CuFePt₆ (P4/mmm, #123) by ML-r2SCAN -> plasma frequency 5.59 eV
CuPd₆Y (P4/mmm, #123) by ML-r2SCAN -> plasma frequency 4.21 eV
Cu₃La₂Si₄Zn (P4̄m2, #115) by ML-r2SCAN -> plasma frequency 4.11 eV
In₇Sb₂Sn₃ (P2/m, #10) by ML-r2SCAN -> plasma frequency 5.77 eV
Ti6Mn3Al6FePd2Pt6 (P3m1) by ML-r2SCAN -> plasma frequency 1.94 eV
IrLa₂Ni₃Si₄ (P4mm, #99) by ML-r2SCAN -> plasma frequency 3.99 eV
Ca₅Ga₂Si (I4/mcm, #140) by ML-r2SCAN -> plasma frequency 2.15 eV
Al₂FePd (P4/mmm, #123) by ML-r2SCAN -> plasma frequency 4.05 eV
AuHfMn₂P₂PtTi (P4mm, #99) by ML-r2SCAN+rVV10 -> plasma frequency 2.47 eV
AlBa₂Sn₃ (Cm, #8) by ML-r2SCAN -> plasma frequency 2.68 eV
K7Eu14Lu4Mo7O47 (P21/m) by ML-r2SCAN -> plasma frequency 0.28 eV
YIr6Ge3Al (P-6m2) by ML-r2SCAN -> plasma frequency 3.02 eV